cubic CaO(100) grown on post-perovskite CaPtO3(110)
functional: ML-r2SCAN+rVV10 with HSE06 band edges
valence offset (film less substrate): -0.39 eV

pyrochlore Gd2Ti2O7(100) grown on t-ZrO2(100)
functional: ML-r2SCAN+rVV10 with HSE06 band edges
remark: 4f levels left out
valence offset (film less substrate): -0.27 eV

trigonal Te(10-10) grown on monoclinic Ba3As14(010)
functional: ML-r2SCAN+rVV10 with HSE06 band edges
valence offset (film less substrate): 0.85 eV

trigonal La2O2S(01-11) grown on orthorhombic BaZnF4(010)
functional: ML-r2SCAN+rVV10 with HSE06 band edges
valence offset (film less substrate): 3.67 eV

orthorhombic InI(001) grown on tetragonal CdGeAs2(100)
functional: ML-r2SCAN+rVV10 with HSE06 band edges
valence offset (film less substrate): -0.21 eV

cubic Ca3SnO(110) grown on B1 CdO(100), lattice match 2
functional: ML-r2SCAN+rVV10 with HSE06 band edges
valence offset (film less substrate): 2.36 eV

Pnma YScO3(001) on Immm Na2PtO2(001)
functional: ML-r2SCAN+rVV10 with HSE06 band edges
valence offset (film less substrate): -1.31 eV

Pm-3m RbCaF3(110) on Cm ScAl3N4(010) [wurtzite (11-20)]
functional: ML-r2SCAN+rVV10 with HSE06 band edges
valence offset (film less substrate): -4.07 eV

rhombohedral CuAlO2(01-12) grown on orthorhombic Ca2Si(011)
functional: ML-r2SCAN+rVV10 with HSE06 band edges
valence offset (film less substrate): -2.51 eV

tetragonal CdAs2(110) grown on hexagonal WSe2(0001)
functional: ML-r2SCAN+rVV10 with HSE06 band edges
valence offset (film less substrate): 0.76 eV

orthorhombic BaZnF4(010) grown on orthorhombic perovskite YScO3(110)
functional: ML-r2SCAN+rVV10 with HSE06 band edges
valence offset (film less substrate): -2.89 eV

cubic GeTe(110) grown on cubic SiGe(110)
functional: ML-r2SCAN+rVV10 with HSE06 band edges
valence offset (film less substrate): 0.30 eV